In place of calculations or measurements, all entries below give a machine-learned model's estimate of what the named method would yield. Some random noise has been added.

ML-predicted HSE06 | the nearest-neighbour pair of germanium occupying one W site and a single boron adatom in 1L-WS₂ | binding energy (drop in energy from two distant neutral defects to one neutral pair) | 4.44 eV
Applied to a B interstitial adjacent to a Bi-on-As substitution in zinc-blende BAs, ML-predicted HSE06 gives the binding energy (positive if they attract) (between neutral defects) as about 0.0 eV.
Applied to Sc_i–N_i in tetragonal strontium titanate, ML-predicted HSE06 gives the binding energy of the complex for neutral defects (energy released on pairing) as 3.84 eV.
For the binding energy (energy released on pairing) for neutral defects of Na on Al's site next to interstitial Cl in wurtzite AlN (P63mc), ML-predicted HSE06 yields about 2.7 eV.
We consider an yttrium atom occupying a scandium lattice site neighboring interstitial chlorine in cubic Sc₂O₃, for which the ML-predicted HSE06 binding energy (positive if they attract) (between neutral defects) is 0.76 eV.
